Estimated by a model fitted to DFT

{"formula": "I4/m Hf5Te4(100)/P-3m1 MgI2(0001)", "xc": "ML-predicted r²SCAN+rVV10", "remark": "this method failed a lab check: work of separation", "ideal work of separation [J/m²]": 0.18}
{"formula": "R-3m CuAlO2(01-12)/I-42d MgGeP2(101)", "xc": "ML-predicted r²SCAN+rVV10", "ideal work of separation [J/m²]": 1.08}
{"formula": "Fd-3m Si(110)/C2/m Gd3BiO3(20-1)", "xc": "ML-predicted r²SCAN+rVV10", "ideal work of separation [J/m²]": 2.26}
{"formula": "P6_3mc CdS(10-10)/Fm-3m HoN(100)", "xc": "ML-predicted r²SCAN+rVV10", "ideal work of separation [J/m²]": 0.77}
{"formula": "Pm-3m HoRh(110) on P6/mmm NdGa2(10-11)", "xc": "ML-predicted r²SCAN+rVV10", "ideal work of separation [J/m²]": 2.45}
{"formula": "I-4 Cu2ZnSnSe4(100) on P4/nmm AgLaOS(001)", "xc": "ML-predicted r²SCAN+rVV10", "ideal work of separation [J/m²]": 0.98}
{"formula": "I4/mcm Cr5B3(112)/P2_1/c Ba2TiO4(001)", "xc": "ML-predicted r²SCAN+rVV10", "remark": "this method failed a lab check: work of separation", "ideal work of separation [J/m²]": 1.51}
{"formula": "Fm-3m ThGe(100)/I4/mmm La2O2Te(103)", "xc": "ML-predicted r²SCAN+rVV10", "remark": "this method failed a lab check: work of separation", "ideal work of separation [J/m²]": 1.43}
{"formula": "P-3m1 Li2CeN2(0001)/Fm-3m LiCl(100)", "xc": "ML-predicted r²SCAN+rVV10", "ideal work of separation [J/m²]": 0.32}
{"formula": "P4/mmm TaRu(111)/Im-3m Li(110)", "xc": "ML-predicted r²SCAN+rVV10", "ideal work of separation [J/m²]": 2.83}
{"formula": "R-3 CaPtF6(01-12)/P6_3mc InN(10-10)", "xc": "ML-predicted r²SCAN+rVV10", "ideal work of separation [J/m²]": 0.96}
{"formula": "P4/mmm TiAl(110)/Pm-3m ScAl3(100)", "xc": "ML-predicted r²SCAN+rVV10", "ideal work of separation [J/m²]": 3.93}
{"formula": "I-42d ZnCN2(100)/Pnma AlO2H(100)", "xc": "ML-predicted r²SCAN+rVV10", "ideal work of separation [J/m²]": 0.54}
{"formula": "P4_12_12 SiO2(001)/R-3c GaF3(10-14)", "xc": "ML-predicted r²SCAN+rVV10", "ideal work of separation [J/m²]": 2.03}
{"formula": "Cmcm InPO4(001) on P3221 SiO2(01-11)", "xc": "ML-predicted r²SCAN+rVV10", "ideal work of separation [J/m²]": 1.44}
{"formula": "P6/mmm NbAu2(10-10)/Fm-3m NaI(100)", "xc": "ML-predicted r²SCAN+rVV10", "remark": "this method failed a lab check: work of separation", "ideal work of separation [J/m²]": 1.08}
{"formula": "P4/mmm FePt(100)/Fm-3m SrF2(110)", "xc": "ML-predicted r²SCAN+rVV10", "remark": "this method failed a lab check: work of separation", "ideal work of separation [J/m²]": 0.66}
{"formula": "Pm-3m LaSn3(111) on P63/mmc Mo2GaC(0001)", "xc": "ML-predicted r²SCAN+rVV10", "ideal work of separation [J/m²]": 3.35}
{"formula": "Pnma IrGe(011)/Fm-3m InTe(100)", "xc": "ML-predicted r²SCAN+rVV10", "ideal work of separation [J/m²]": 1.22}
{"formula": "Cmce KO(010)/I4/mmm Na4OI2(001)", "xc": "ML-predicted r²SCAN+rVV10", "ideal work of separation [J/m²]": 0.37}
{"formula": "Fm-3m AgBr(100)/P-3m1 CaZn2P2(0001)", "xc": "ML-predicted r²SCAN+rVV10", "ideal work of separation [J/m²]": 0.68}
{"formula": "Zn(0001) on WO3(−101) (monoclinic tungsten trioxide structure)", "xc": "ML-predicted r²SCAN+rVV10", "remark": "this method failed a lab check: a work of adhesion's change between two substrates", "ideal work of separation [J/m²]": 0.68}
{"formula": "TiAl(101) on B-ended AlB2(0001) (aluminium diboride structure)", "xc": "ML-predicted r²SCAN+rVV10", "remark": "this method has passed no lab check, and failed one on pairs that react", "ideal work of separation [J/m²]": 4.25}
{"formula": "Cmcm YGe(111)/Pnma SrNbO3(010)", "xc": "ML-predicted r²SCAN+rVV10", "ideal work of separation [J/m²]": 1.75}